| formula | symmetry | method | interband contribution to ε_2 at 1.25 eV |
|---|---|---|---|
| CaY3Co | Pm-3m | ML-r2SCAN meta-GGA | 22.0 |
| LaHfTa2C4 | P2/m | ML-r2SCAN meta-GGA | 11.3 |
| Sr2SbAs4Ir | F-43m | ML-r2SCAN meta-GGA | 16.6 |
| Au2BaRh2 | P-62c | ML-r2SCAN meta-GGA | 28.2 |
| Pd6GaTe2 | I4mm | ML-r2SCAN meta-GGA | 42.5 |
| Ti4Fe4PtRh6Au | P4/mmm | ML-r2SCAN meta-GGA | 34.5 |
| Cu2Ga3Al | P2_1/m | ML-r2SCAN meta-GGA | 36.0 |
| Mg2TaPd8 | C2/m | ML-r2SCAN meta-GGA | 34.7 |
| LaAg6Rh4Au | P4/mmm | ML-r2SCAN meta-GGA | 31.7 |
| Nd4Rh2CuZn | R-3m | ML-r2SCAN meta-GGA | 15.2 |
| TaRh3Zn2 | P4/mmm | ML-r2SCAN meta-GGA | 28.0 |
| TmAgSn | P-62m | ML-r2SCAN meta-GGA | 22.5 |
| Cu5Sn | R32 | ML-r2SCAN meta-GGA | 24.6 |
| Y3AlS | C2/m | ML-r2SCAN meta-GGA | 20.7 |
| Ca9Al6In7Ag14 | Cmmm | ML-r2SCAN meta-GGA | 28.3 |
| Nb11InPtN10 | I-4m2 | ML-r2SCAN meta-GGA | 42.0 |
| Sc2TiZnN | P4/mmm | ML-r2SCAN meta-GGA | 19.3 |
| Ca6IrAu | P-31c | ML-r2SCAN meta-GGA | 21.1 |
| CaIn2ZnMn | Imm2 | ML-r2SCAN meta-GGA | 27.9 |
| HfAu2Cu | Pmmn | ML-r2SCAN meta-GGA | 23.0 |
| Au6GaSb | P4/mmm | ML-r2SCAN meta-GGA | 40.8 |
| Sr7Al4Ge9 | Fmm2 | ML-r2SCAN meta-GGA | 14.9 |
| Y3Ag3IrCuAl | P-6 | ML-r2SCAN meta-GGA | 26.6 |
| V4SnGePt2 | P-6m2 | ML-r2SCAN meta-GGA | 27.4 |
| Ni3Cu2Ga5 | P4/mmm | ML-r2SCAN meta-GGA | 16.1 |
| CuSnAs2 | Pmn21 | ML-r2SCAN meta-GGA | 11.1 |
| BaAl2Ge2Au | C2/m | ML-r2SCAN meta-GGA | 16.3 |
| niobium monosulfide (NbS) | Fm-3m | ML-r2SCAN meta-GGA | 26.1 |
| Ti2AuGa2 | P4/mbm | ML-r2SCAN meta-GGA | 27.1 |
| MnNb2C2 | Immm | ML-r2SCAN meta-GGA | 26.3 |
| Y5TiAg6 | Pnma | ML-r2SCAN meta-GGA | 18.3 |
| CaCu9Mg2 | R-3m | ML-r2SCAN meta-GGA | 19.3 |